A machine-learned model estimated all of the following values to approximate the stated functional; they are not calculations or measurements. Some random noise has been added.

With estimated hybrid DFT (HSE06), the E_b for neutral pair from neutral constituents (> 0 is attractive) for F on O's site next to Ni on Be's site in wurtzite BeO (P63mc) is about 2.0 eV.
In estimated hybrid DFT (HSE06), the binding energy (positive if they attract) (between neutral defects) associated with the carbon–zirconium complex (C(Ga)–Zr(i)) in zincblende gallium phosphide is 2.6 eV.
Next is a complex of a C interstitial and a Pt interstitial in cubic zinc sulfide, where estimated hybrid DFT (HSE06) puts the binding energy (positive if they attract) (between neutral defects) at 3.33 eV.
The short answer is that the estimated hybrid DFT (HSE06) binding energy (positive if they attract) (between neutral defects) for a Na substitutional on Ge adjacent to a Br substitutional on O in quartz-type germanium dioxide is 5.2 eV.
The value we adopt for the estimated hybrid DFT (HSE06) E_bind (neutral pair from neutral constituents, energy released on pairing) of the vacancy-manganese pair (V_Ga–Mn_In) in indium gallium zinc oxide (InGaZnO4) (P2/m, modeled as an ordered alloy) is 1.5 eV.
Note that the estimated hybrid DFT (HSE06) pair binding energy (positive = bound) for neutral pair from neutral constituents for the complex formed by Al in an interstitial position and Ti in an interstitial position (Al_i–Ti_i) in 2H-WSe2 is about 0.6 eV.
With exchange and correlation described by estimated hybrid DFT (HSE06), the association energy (neutral pair from neutral constituents, positive = bound) for the Cr_Ti–V_Ti center in rutile titania (P42/mnm) is about 2.3 eV.
For the binding energy of the complex (neutral pair from neutral constituents, energy released on pairing) for Cu on Sn's site next to interstitial C in alpha-SnO (P4/nmm), the estimated hybrid DFT (HSE06) value is 2.5 eV.
Estimated E_b (neutral defects, positive = bound) for a P–Y defect pair (PO–YTi) in anatase titania (I4_1/amd) (estimated hybrid DFT (HSE06)): 0.3 eV.
Note on a pair made of an iron interstitial defect and an arsenic-for-oxygen substitution (Feᵢ–As_O) in tetragonal GeO₂: pairing energy (positive if bound) for neutral defects with estimated hybrid DFT (HSE06) is 2.3 eV.
According to estimated hybrid DFT (HSE06), the binding energy of the complex (> 0 is attractive) for neutral defects for the Mo–Hf complex (MoGa–HfGa) in CuAu-I ordered In<sub>0.5</sub>Ga<sub>0.5</sub>As (an ordered alloy) equals about 0.59 eV.
With estimated hybrid DFT (HSE06), the binding energy of the complex for neutral defects (> 0 is attractive) for the tungsten-vacancy pair (W_Sc–V_Sc) in C-type Sc2O3 is 4.0 eV.
What does estimated hybrid DFT (HSE06) give for the E_b (energy released on pairing) for neutral pair from neutral constituents of Ca on Ga's site next to Sn on Ga's site in β-Ga2O3 (C2/m)? about 2.9 eV.
Our estimated hybrid DFT (HSE06) estimate of the binding energy (positive if they attract) (between neutral defects) for the (As_Hf + Re_Hf) complex in monoclinic HfO₂ (P2₁/c, no. 14) is about 5.0 eV.
Applied to the Si_O-Be_Ti associate in anatase titanium dioxide (I4_1/amd), estimated hybrid DFT (HSE06) gives the binding energy (> 0 is attractive) for neutral pair from neutral constituents as 3.04 eV.
System: Cl on O's site next to interstitial Zn in rutile SnO2 (P42/mnm); functional: estimated hybrid DFT (HSE06); pair binding energy (neutral pair from neutral constituents, energy cost of separating the pair): -0.3 eV.
